# Surrogate-model predictions for real and hypothetical materials (not simulated directly)

Crystal & Space group & System & Functional & Remark & Result \\
\hline
Ba$_2$BiScTe$_5$ & Cmc2$_1$ & - & ML-HSE06 hybrid DFT & - & estimated energy band gap 1.55 eV \\
amorphous Sc$_{0.8}$Ta$_{0.2}$O$_{1.7}$/1L WS$_2$ stack & - & - & ML-r2SCAN with hybrid band edges & a learned potential made the glass; this method failed a lab check & conduction-edge offset (barrier for electrons) 1.90 eV \\
Hf3SnO8 & P2 & O migration by the vacancy mechanism, charge: -2, path: the easiest & ML-HSE06 on a learned potential's paths & - & diffusion energy barrier 1.12 eV \\
β-Al0.75In0.25GaO3/β-Al0.5Ga1.5O3 on β-Al1.5In0.5O3(010) & - & - & an ML model of a dielectric-dependent hybrid + SOC & this method failed a lab check & CBO (β-Al$_{0.5}$Ga$_{1.5}$O$_3$ − β-Al$_{0.75}$In$_{0.25}$GaO$_3$) -0.03 eV \\
Lu5Cu2Te & I4/mcm & Cu and Te on each other's sites, charge: 0 & ML-r2SCAN meta-GGA & - & site-exchange energy for two neighboring atoms 1.33 eV \\
GaFeSnRu & I$\bar{4}$ & - & ML-DFT (PBEsol) & - & formation energy -0.04 eV atom⁻¹ \\
Ca$_2$PdSi & R3m & (0001) face & ML-r2SCAN+rVV10 & - & electron work function 2.96 eV \\
Ca$_2$Pt$_3$Si & P6$_3$/mmc & - & ML-r2SCAN meta-GGA & - & Drude plasma energy ħΩ_p 3.89 eV \\
Sc$_2$Se$_2$Te & R$\bar{3}$m & - & ML-HSE06+D3 & - & electronic dielectric constant 8.7 \\
SiO$_2$ & C2/c & As substitutional on Si & ML-r2SCAN with HSE06 band edges & further charges may be stable & (0/−1) level relative to the valence band maximum 4.51 eV \\
PaAs (100)/MoGe$_2$ (101) interface & - & - & ML-r2SCAN+rVV10 & this method failed a lab check & work of separation W$_{sep}$ 2.44 J m⁻² \\
Dy$_4$Cu$_6$Bi$_2$S$_7$ & Cmcm & (001) face & ML-r2SCAN meta-GGA & - & surface energy σ 0.52 J m⁻² \\
Sn$_{12}$H$_{15}$Cl$_2$O$_4$Cr & P2$_1$ & - & ML-HSE06 hybrid DFT & - & estimated energy band gap 1.75 eV \\
amorphous Al65Hf27Nb8 oxide & - & - & ML-r2SCAN+rVV10 & a learned potential made the glass & modulus of elasticity in tension 151 GPa \\
c-BN (001) covered by Mo$_3$S$_4$ & - & - & ML-r2SCAN with HSE06 band edges & this method failed a lab check & barrier height Φ$_{Bn}$ 3.54 eV \\
EuBr$_2$ & R$\bar{3}$ & - & ML-r2SCAN+rVV10 & - & formation energy -2.29 eV atom⁻¹ \\